# Surrogate-model predictions for possibly hypothetical materials

Calculations on P63/mmc Mg(0001) with a Pm-3m LaCd(111) overlayer with ML-r2SCAN+rVV10 yield a smallest cross-interface atomic separation of 2.9 Å.

Calculations on Fm-3m NaCl(100) with an I4/mmm In(001) overlayer, fit 2 with ML-r2SCAN+rVV10 yield a smallest cross-interface atomic separation of 3.4 Å.

Calculations on Cmce P(010) on Fm-3m Al(100) with ML-r2SCAN+rVV10 yield a smallest cross-interface atomic separation of 2.6 Å.

Calculations on P4/mmm MnAl(201) with a Fm-3m Cu(111) overlayer with ML-r2SCAN+rVV10 yield a smallest cross-interface atomic separation of 2.4 Å.

With ML-r2SCAN+rVV10, we obtain for Pnma Ca2Si(001) with a Pm-3m SrTiO3(100) overlayer a smallest cross-interface atomic separation of 2.2 Å.

With ML-r2SCAN+rVV10, we obtain for P6/mmm HfB2(0001) on P63/mmc WSe2(0001) a smallest cross-interface atomic separation of 2.7 Å.

Calculations on Pa-3 MgTe2(100) with a R-3 CaSnF6(01-12) overlayer with ML-r2SCAN+rVV10 yield a smallest cross-interface atomic separation of 2.0 Å.

With ML-r2SCAN+rVV10, we obtain for P3121 BaZnO2(01-12) on P63/mmc AgAlO2(10-10) a smallest cross-interface atomic separation of 1.9 Å.

Calculations on C2/c Bi2Se3O10(100) with a Pm-3m RuAl(100) overlayer, fit 2 with ML-r2SCAN+rVV10 yield a smallest cross-interface atomic separation of 1.9 Å.

With ML-r2SCAN+rVV10, we obtain for P63/mmc CuAlO2(10-10) with a P42/mnm IrO2(110) overlayer a smallest cross-interface atomic separation of 1.9 Å.

Calculations on R-3m MoB2(10-11) with a P6222 NbSi2(10-11) overlayer with ML-r2SCAN+rVV10 yield a smallest cross-interface atomic separation of 2.0 Å.

With ML-r2SCAN+rVV10, we obtain for Cm AlGa3N4(010) [wurtzite (11-20)] with a P6/mmm MgB2(10-11) overlayer a smallest cross-interface atomic separation of 1.5 Å.

With ML-r2SCAN+rVV10, we obtain for F-43m AlP(110) with a Pm-3m YZn(110) overlayer a smallest cross-interface atomic separation of 2.6 Å.

Calculations on Pnma YCuS2(001) with a Fd-3m ScNi2(111) overlayer, fit 2 with ML-r2SCAN+rVV10 yield a smallest cross-interface atomic separation of 2.2 Å.

Calculations on Fd-3m ZrMo2(100) with a Fm-3m NiSi2(111) overlayer with ML-r2SCAN+rVV10 yield a smallest cross-interface atomic separation of 2.4 Å.

Calculations on Fm-3m SrO(100) with a Pm-3m CsCl(110) overlayer with ML-r2SCAN+rVV10 yield a smallest cross-interface atomic separation of 3.1 Å.

Calculations on I-42d CuBS2(101) with a Pnnm RuSb2(010) overlayer with ML-r2SCAN+rVV10 yield a smallest cross-interface atomic separation of 2.4 Å.

Calculations on Pm-3m BaSnO3(100) with a F-43m ScAuSn(100) overlayer with ML-r2SCAN+rVV10 yield a smallest cross-interface atomic separation of 2.0 Å.

With ML-r2SCAN+rVV10, we obtain for Fm-3m Cu(111) with a Fd-3m MgCu2(110) overlayer a smallest cross-interface atomic separation of 2.4 Å.

With ML-r2SCAN+rVV10, we obtain for R3m InSe(0001) with a R-3m BaGeF6(11-20) overlayer a smallest cross-interface atomic separation of 3.0 Å.

Calculations on I4/mmm WSi2(001) on Pa-3 MgTe2(110) with ML-r2SCAN+rVV10 yield a smallest cross-interface atomic separation of 2.6 Å.

With ML-r2SCAN+rVV10, we obtain for Fm-3m CaO(100) with a Fm-3m Pt(100) overlayer a smallest cross-interface atomic separation of 2.2 Å.

With ML-r2SCAN+rVV10, we obtain for I-42d CuAlS2(110) on P63mc GaN(11-20) a smallest cross-interface atomic separation of 1.8 Å.

With ML-r2SCAN+rVV10, we obtain for Fm-3m BaSe(100) with a Pnma Co2Si(001) overlayer, fit 2 a smallest cross-interface atomic separation of 2.4 Å.